SrO(100) on top of BiO2(111) by ML-r2SCAN+rVV10 with HSE06 band edges => barrier height for holes going from SrO to BiO2 1.10 eV
CaPtF6(01-12) on top of Gd3BiO3(001) by ML-r2SCAN+rVV10 with HSE06 band edges (remark: 4f levels left out) => barrier height for holes going from CaPtF6 to Gd3BiO3 -3.95 eV